Task: estimate the ML-r²SCAN+U and HSE06 result for ZnCrHgF5 (P1).
Answer: high-frequency dielectric constant 3.0

Q: What does ML-r²SCAN+rVV10 and HSE06 give for NaBi3W2O4F20 (Pc)?
A: The high-frequency dielectric constant is 2.5.

Task: estimate the ML-DFT (r2SCAN) result for Mg2Zn3SeS4 (I-4m2).
Answer: ε∞ (r2SCAN) 4.7

Task: estimate the ML-DFT (r2SCAN) result for Ca5Fe4Te4SeO4 (P1).
Answer: ε∞ (r2SCAN) 7.2

Task: estimate the ML-r²SCAN+U and HSE06 result for Ba3Zr2MoO9 (C2/m).
Answer: high-frequency dielectric constant 4.8

Q: What does ML-hybrid DFT (HSE06) give for FePdPt2O6 (Cmmm)?
A: The high-frequency dielectric constant is 7.4.

Task: estimate the ML-DFT (r2SCAN) result for CuAcO2 (P63/mmc).
Answer: high-frequency dielectric constant 4.4

Q: What does ML-DFT (r2SCAN) give for Ba6TiO8 (Fm-3m)?
A: The high-frequency dielectric constant is 3.9.

Q: What does ML-r²SCAN+U and HSE06 give for Na4AlO4 (P-1)?
A: The high-frequency dielectric constant is 2.4.

Task: estimate the ML-DFT (r2SCAN) result for CdGa4O7 (C2/m).
Answer: high-frequency dielectric constant 3.6

Task: estimate the ML-hybrid DFT (HSE06) result for Y2Re2BiRuO15 (P-1).
Answer: high-frequency dielectric constant 4.0

Q: What does ML-r²SCANh give for YGa(BO3)2 (R-3)?
A: The high-frequency dielectric constant is 3.2.

Task: estimate the ML-DFT (r2SCAN) result for K3CaMg5Al3P8 (P1).
Answer: ε∞ (r2SCAN) 6.2

Task: estimate the ML-DFT (r2SCAN) result for V4Rh5As5 (I-4).
Answer: high-frequency dielectric constant 23

Task: estimate the ML-hybrid DFT (HSE06) result for Sr2BeHfS5 (P2/c).
Answer: high-frequency dielectric constant 5.4

Q: What does ML-hybrid DFT (HSE06) give for KGdP4O12 (P21)?
A: The high-frequency dielectric constant is 2.5.

Task: estimate the ML-r²SCAN and HSE06 result for Au2InGaO6 (Pbam).
Answer: high-frequency dielectric constant 5.0

Task: estimate the ML-hybrid DFT (HSE06) result for KPbTiTaO6 (R3m).
Answer: high-frequency dielectric constant 5.2

Q: What does ML-DFT (r2SCAN) give for Rb2HfMgCl6 (P312)?
A: The ε∞ (r2SCAN) is 3.1.

Task: estimate the ML-DFT (r2SCAN) result for orthorhombic perovskite ScYO3.
Answer: ε∞ (r2SCAN) 4.3

Q: What does ML-hybrid DFT (HSE06) give for Ba5Mg3O12F (P21)?
A: The high-frequency dielectric constant is 3.1.

Q: What does ML-DFT (r2SCAN) give for KLiS2O7 (P-1)?
A: The ε∞ (r2SCAN) is 2.2.

Task: estimate the ML-DFT (r2SCAN) result for GaIn5P6 (P31m).
Answer: ε∞ (r2SCAN) 10

Task: estimate the ML-hybrid DFT (HSE06) result for Gd2Ni2O5 (P4/mmm).
Answer: high-frequency dielectric constant 5.2

Task: estimate the ML-r²SCANh result for LaNC2 (Immm).
Answer: high-frequency dielectric constant 5.6

Q: What does ML-r²SCAN+rVV10 and HSE06 give for FrCuNpSe3 (Cmcm)?
A: The high-frequency dielectric constant is 6.2.

Q: What does ML-r²SCANh give for Nb2O5 (diniobium pentoxide) (Pbam)?
A: The high-frequency dielectric constant is 4.7.

Task: estimate the ML-DFT (r2SCAN) result for SrNF (C2/m).
Answer: ε∞ (r2SCAN) 3.3

Q: What does ML-hybrid DFT (HSE06) give for ZnB4O7 (zinc tetraborate) (P1)?
A: The high-frequency dielectric constant is 3.0.

Q: What does ML-DFT (r2SCAN) give for C13H14N4OS (P21)?
A: The high-frequency dielectric constant is 3.0.

Task: estimate the ML-r²SCAN+U and PBEsol+U result for Cu3FeRh4O9 (P1).
Answer: high-frequency dielectric constant 12

Task: estimate the ML-DFT (r2SCAN) result for Ba4Sr6Mg4Fe6Ag5N15 (Pc).
Answer: high-frequency dielectric constant 9